Properties predicted by machine learning (not calculations)

ML-DFT (r2SCAN) gives Cd2Ge2AsSb3 in C2, monoclinic an electron polaron mass of 0.0393 m₀.
ML-r2SCAN+rVV10 predicts that Sr3Ga2Sn8Te16 in I422, tetragonal has an elastic stiffness constant C13 of 22 GPa.
ML-r2SCAN+rVV10 predicts that amorphous Nb47Si44Te9 oxide (remark: a learned potential made the glass) has an average cation coordination of 4.63.
ML-r2SCAN+rVV10 gives the (100) surface of AuGaS2 in Fdd2 an energy of occupied surface states above the valence band maximum of 0.239 eV.
ML-DFT (r2SCAN) predicts that Ti25Mn12Ga3Bi2Rh18 in P-3, trigonal has an intensity reflection coefficient at 633 nm of 55.6 %.
ML-DFT (r2SCAN) predicts that YNiTeGe2 in I-4m2, tetragonal has an elastic stiffness constant C33 of 123 GPa.
ML-DFT (r2SCAN) predicts that Ni2Al7 in P-31m has a real permittivity ε′ at 633 nm of -12.9.
ML-DFT (r2SCAN) gives Na3Al11InSnO21 in P1, triclinic a F_vib including zero-point energy at 1000 K of -161 meV per atom.
ML-DFT (r2SCAN) gives Ru2ZnTe in Cmcm, orthorhombic an imaginary part of the dielectric constant due to interband transitions at 0.5 eV of 28.3.
ML-DFT (r2SCAN) predicts that Hf2Si5B4Mo4Pt12 in R-3m, rhombohedral has an intensity reflection coefficient at 650 nm of 54.7 %.
ML-DFT (r2SCAN) gives La6Hf4Ir9Ru2C12 in I4/mmm a ΔE_f with SOC of -0.57 eV per atom.
ML-r2SCAN+rVV10 shifted to the HSE06 gap gives Tl3LaS3 in Pmma, orthorhombic a photon energy at which the direct absorption coefficient reaches 1 μm⁻¹ of 2.19 eV.